Estimates for ideal, clean interfaces

formula & functional & remark & ideal work of separation [J/m2] \\
\hline
Nb2Se(100)/Si(111) interface & estimated r²SCAN+rVV10 & this method failed a lab check: work of separation & 2.03 \\